Estimated by a model fitted to DFT

When Fm-3m NiO(100) on Fm-3m LiI(100) is calculated with ML-r2SCAN+rVV10, the work per unit area to separate the interface into two free surfaces is 0.41 J/m2. When I4/mmm Gd2BiO2(001) on Pm-3m CsPbBr3(100) is calculated with ML-r2SCAN+rVV10 (remark: this method failed a lab check: work of separation), the work per unit area to separate the interface into two free surfaces is 1.57 J/m2. We ran ML-r2SCAN+rVV10 on Fm-3m Yb(100) on Pnma IrGe(001) and found that its work per unit area to separate the interface into two free surfaces is 3.02 J/m2. When P-31c Ti6O(10-10) on Cmcm SrSn(010) is calculated with ML-r2SCAN+rVV10, the work per unit area to separate the interface into two free surfaces is 1.92 J/m2. When P-3m1 NiTe2(0001) on Fdd2 Ag2O3(010) is calculated with ML-r2SCAN+rVV10 (remark: this method failed a lab check: work of separation), the work per unit area to separate the interface into two free surfaces is 2.59 J/m2. When I4/mcm CuAl2(101) on I4/mmm Ba2PbO4(112) is calculated with ML-r2SCAN+rVV10 (remark: this method failed a lab check: work of separation), the work per unit area to separate the interface into two free surfaces is 2.48 J/m2. When Pmn21 WTe2(001) on Pbam Pb3O4(110) is calculated with ML-r2SCAN+rVV10 (remark: this method failed a lab check: work of separation), the work per unit area to separate the interface into two free surfaces is 0.33 J/m2. When P63/mmc Nb4AlC3(0001) on P63/mcm Sc5Si3(0001) is calculated with ML-r2SCAN+rVV10, the work per unit area to separate the interface into two free surfaces is 3.97 J/m2. We ran ML-r2SCAN+rVV10 on Fm-3m ZrN(100) on Fm-3m LiCl(100) (remark: this method failed a lab check: work of separation) and found that its work per unit area to separate the interface into two free surfaces is 0.56 J/m2. We ran ML-r2SCAN+rVV10 on Pm-3m VRh3(100) on Pnnm NiSb2(010) and found that its work per unit area to separate the interface into two free surfaces is 3.19 J/m2. We ran ML-r2SCAN+rVV10 on P63/mmc RhTe(10-11) on P2/c LuTaO4(010) (remark: this method failed a lab check: work of separation) and found that its work per unit area to separate the interface into two free surfaces is 0.67 J/m2. When I-42d CuGaTe2(110) on Fm-3m KCl(100) is calculated with ML-r2SCAN+rVV10, the work per unit area to separate the interface into two free surfaces is 0.2 J/m2. We ran ML-r2SCAN+rVV10 on P63/mmc Tb(0001) on Pnma TiSi(001) and found that its work per unit area to separate the interface into two free surfaces is 2.99 J/m2. We ran ML-r2SCAN+rVV10 on Pm-3m ZrRu(111) on Pm-3m HoHg(111) and found that its work per unit area to separate the interface into two free surfaces is 3.48 J/m2. We ran ML-r2SCAN+rVV10 on I4/mmm In(110) on Fd-3m LiGa(100) and found that its work per unit area to separate the interface into two free surfaces is 1.17 J/m2. We ran ML-r2SCAN+rVV10 on Pm-3m YPt3(110) on Pm-3m LaSn3(110) and found that its work per unit area to separate the interface into two free surfaces is 3.29 J/m2.